Estimated by a model fitted to DFT

At the surrogate r2SCAN+rVV10 level, the orthorhombic Cu3Sn(001)/L12 ScRh3(100) interface shows a separation work of 3.6 J m-2. According to surrogate r2SCAN+rVV10, the tetragonal BaTiO3(110)/cubic RbF(100) interface has a separation work of 0.4 J m-2. At the surrogate r2SCAN+rVV10 level, P63/mmc Ru(10-11) on Pm-3m SrHg(110) shows a separation work of 2.6 J m-2. According to surrogate r2SCAN+rVV10, the tetragonal Sn(110)/spinel MgSc2S4(110) interface (remark: this method failed a lab check: work of separation) has a separation work of 0.71 J m-2. According to surrogate r2SCAN+rVV10, the tetragonal ZnCN2(110)/rock-salt KF(100) interface has a separation work of 0.37 J m-2. At the surrogate r2SCAN+rVV10 level, Pm-3m TmAu(110) on Fm-3m PbS(110) (remark: this method failed a lab check: work of separation) shows a separation work of 1.63 J m-2. At the surrogate r2SCAN+rVV10 level, the hexagonal AuSn(10-11)/cubic SrSe(100) interface (remark: this method failed a lab check: work of separation) shows a separation work of 0.74 J m-2. At the surrogate r2SCAN+rVV10 level, P4/mmm NbIr(110) on Fm-3m Au(110) shows a separation work of 3.36 J m-2. According to surrogate r2SCAN+rVV10, the orthorhombic ScSi(010)/trigonal MgCl2(0001) interface (remark: this method failed a lab check: work of separation) has a separation work of 0.28 J m-2. At the surrogate r2SCAN+rVV10 level, MoSi-ended Mo3Si(001) (A15 type) with a Sc(0001) overlayer (remark: this method has passed no lab check, and failed one on pairs that react) shows an ideal work of separation (W_sep) of 3.59 J m-2. At the surrogate r2SCAN+rVV10 level, Li(110) on LiAlO2(100) (γ-LiAlO2 structure) (remark: this method failed a lab check: a work of adhesion's change between two substrates) shows an ideal work of separation (W_sep) of 0.48 J m-2. According to surrogate r2SCAN+rVV10, the cubic ThN(100)/orthorhombic AlInN2(010) [wurtzite (10-10)] interface (remark: this method failed a lab check: work of separation) has a separation work of 2.23 J m-2.